Estimated by a model fitted to DFT

L12 CuAu3(100) covered by hexagonal NiSb(0001) was studied in surrogate r2SCAN+rVV10, where its work per unit area to separate the interface into two free surfaces equals 2.99 J/m^2.
Within surrogate r2SCAN+rVV10, the interface between AgMg(110) and RuO2(100) (rutile type) (remark: this method has passed no lab check, and failed one on pairs that react) is found to have a reversible work per unit area to separate the interface into two free surfaces of 2.55 J/m^2.
Cmcm HfSi2(010) on I4/mmm MoSi2(001) was studied in surrogate r2SCAN+rVV10, where its work per unit area to separate the interface into two free surfaces equals 3.48 J/m^2.
Within surrogate r2SCAN+rVV10, tetragonal MoO2(101) covered by bcc Mo(110) is found to have a work per unit area to separate the interface into two free surfaces of 3.34 J/m^2.
Within surrogate r2SCAN+rVV10, rhombohedral Ca2AsI(0001) covered by trigonal BaMg2P2(0001) is found to have a work per unit area to separate the interface into two free surfaces of 0.25 J/m^2.
Within surrogate r2SCAN+rVV10, cubic AgSbF6(100) covered by cubic LaP(100) is found to have a work per unit area to separate the interface into two free surfaces of 1.36 J/m^2.
tetragonal FeNi(001) covered by tetragonal Mo5Si3(100) was studied in surrogate r2SCAN+rVV10, where its work per unit area to separate the interface into two free surfaces equals 5.01 J/m^2.
Pm-3m Ti3AlN(110) on Fm-3m TiN(100) was studied in surrogate r2SCAN+rVV10, where its work per unit area to separate the interface into two free surfaces equals 3.63 J/m^2.
Pm-3m Pd3Sn(110) on Cmcm LaRh(010) was studied in surrogate r2SCAN+rVV10, where its work per unit area to separate the interface into two free surfaces equals 3 J/m^2.
chalcopyrite MgGeAs2(110) covered by hexagonal Hf2S(10-12) was studied in surrogate r2SCAN+rVV10 (remark: this method failed a lab check: work of separation), where its work per unit area to separate the interface into two free surfaces equals 2.7 J/m^2.
Within surrogate r2SCAN+rVV10, cubic Ge(100) covered by tetragonal Y2BiO2(001) (remark: this method failed a lab check: work of separation) is found to have a work per unit area to separate the interface into two free surfaces of 2.67 J/m^2.
cubic PbS(100) covered by α-Ti3SiC2(10-12) was studied in surrogate r2SCAN+rVV10 (remark: this method failed a lab check: work of separation), where its work per unit area to separate the interface into two free surfaces equals 1.01 J/m^2.